Machine-learning estimates, not calculations

Within ML-HSE06, Cl on C's site next to S on C's site in 4H-SiC (space group P63mc) is found to have a complex binding energy with E_F at mid-gap of -1.38 eV. Within surrogate HSE06, the Se_Si-K_i pair in silicon (remark: shallow levels aren't counted) is found to have a E(+1/0) − E_VBM of 1.11 eV. The Ge_C-F_i pair in diamond (C) was studied in estimated HSE06, where its binding energy for all-neutral constituents equals 0.41 eV. The Cr_i defect and In at a site normally held by Ga side by side in zinc-blende GaSb was studied in ML-HSE06, where its binding energy (positive if they attract) (In_Ga(0) + Cr_i(0) → In_Ga–Cr_i(0)) equals 0.11 eV. Mn on Al's site next to Si on Al's site in alpha-Al2O3 (space group R-3c) was studied in surrogate HSE06 (remark: shallow levels aren't counted), where its thermodynamic +1/0 level above the valence band equals 3 eV. O on Ru moving with a neighbouring V_Ru in Ru (hcp) was studied in ML-r2SCAN, where its energy barrier for diffusion (excluding formation) equals 1.63 eV. Within estimated HSE06, the Ga_O-Y_Hf pair in hafnon, HfSiO4 (remark: shallow levels aren't counted) is found to have a ε(+2/0) above the valence band maximum of 3.06 eV. A complex of a single H interstitial and substitutional Cu on the Mg site at nearest-neighbour separation in periclase (MgO) was studied in ML-HSE06, where its binding energy (positive if they attract) (between neutral defects) equals 3.35 eV.